Task: estimate the ML-HSE result for C11H8N2 [Imm2].
Answer: optical permittivity ε_opt 3.07

Task: estimate the ML-r²SCAN result for LuC5Li9O8N2 [C2].
Answer: electron effective mass 3.2 m_e

Q: What does ML-r²SCAN give for Mo2W2N3 [C2/m]?
A: The bulk elastic modulus is 331 GPa.

Task: estimate the ML-HSE result for amorphous Ge38Sb22As9Se31 (remark: a learned potential made the glass).
Answer: estimated band gap excluding tail states 1.44 eV

Task: estimate the ML-r2SCAN+rVV10 with HSE06 band edges result for a cubic CsPbF3(110)/cubic SiC2N4(110) stack.
Answer: Ev(CsPbF3) - Ev(SiC2N4) 1.71 eV

Q: What does ML-r²SCAN give for the (10-11) surface of W6O5 [P63/mmc]?
A: The surface energy γ is 2.06 J/m2.

Task: estimate the ML-r²SCAN result for Al2Pt2Ba [I4/mmm].
Answer: estimated energy band gap 0.00 eV

Task: estimate the ML-r²SCAN result for the (001) surface of Ca2ScAlO5 [Pnma].
Answer: IP 6.07 eV

Task: estimate the ML-r2SCAN with HSE06 band edges result for barium replacing oxygen in Y2Si2O7 [C2/m] (remark: further charges may be stable).
Answer: acceptor ionization energy (0/1−) 5.50 eV

Q: What does ML-r²SCAN give for the (001) surface of HO(AsO4) [P4/n]?
A: The IP is 8.84 eV.

Task: estimate the ML-HSE result for MgCs2Br2Cl2 [I4/mmm].
Answer: formation energy -1.99 eV per atom

Task: estimate the ML-r²SCAN result for ordered LiMg0.5Zn0.5 [F-43m].
Answer: plasma energy ħω_p (r2SCAN) 7.53 eV